About these data: all values are estimated by a machine-learned model of the named method and are neither calculated nor measured. Some random noise has been added.

Note on the P-on-Si substitution at the CuS$_{2}$/Si(001) interface (remark: an idealized interface): dopant segregation energy (positive if the dopant prefers the semiconductor interior to every interface site) with ML-estimated r²SCAN is 0.0 eV.
The short answer is that the ML-estimated r²SCAN relaxed adhesion energy (work per area to split the interface, minimized over which surface keeps the impurity) for NiAl(110) on Hf-ended orthorhombic perovskite-type SrHfO$_{3}$(101) with H impurities at 1.2e15 cm⁻² where the two meet (remark: not checked against measurements) is about 0.4 J/m2.
Within the ML-estimated r²SCAN approximation, the work of separation for an interface holding F at a coverage of 3/4 ML between Ir(111) and B-ended aluminium diboride-type TiB$_{2}$(0001) (remark: not checked against measurements) takes the value 0.42 J/m2.
For the Eb (energy cost of separating the pair) for neutral defects of a complex of an O interstitial defect and an O interstitial defect in zinc-blende Si0.5Ge0.5 (F-43m, cubic, alloy with ordered site occupancy), ML-estimated HSE06 yields 0.39 eV.
